Estimates, from a fitted model

ML-estimated band gap [eV]
CsC6O5.64Cl0.36N2H3: 3.10
Na0.75Li0.25SbO3: 3.86
LiFe(TeO4)2: 2.51
Mn6Sc2Ge3Te18: 0.44
BaGa1.96In0.04SiS6: 3.69
CrInS3: 1.19
CH5N2SnO3: 4.16
selenium monoxide: 3.07
RbScTe2: 1.70
VNb6P3O25: 3.15
RbCdAu3C6N6: 3.80
Sr3MgTa2As2O14: 4.34
V0.4Cr0.6SnSbO6: 2.42
Sb2Se2.34O0.66: 1.18
SnZr0.85Ti0.15Se3 [No. 62]: 0.88
In1.62Ho0.1As0.26S3: 2.10
TaPO4 [Pna21]: 3.89
Zn0.3Mg2.7Sb2: 0.78
Cs2Se2O7 [No. 15]: 4.91
CuIn0.61Al0.39Se2: 1.49
Ag2Zn0.7Cd0.3SiTe4 [No. 121]: 1.40
Eu0.75Ba0.25O: 1.27
Al0.84Ga0.16N: 5.43
CaNaP [No. 189]: 1.88
TiCo0.33Ni0.67O3 [No. 148]: 2.25
ZnIn2Se2.93Te1.07: 1.73
Pt3HfCs2Se6: 1.23
K3ZnB5O10: 4.22
Y0.06Sm1.94SCl4: 4.08
ScTeAlO2: 2.04
Bi2SeCl2O11: 4.30
Hg10Te9Se3: 0.32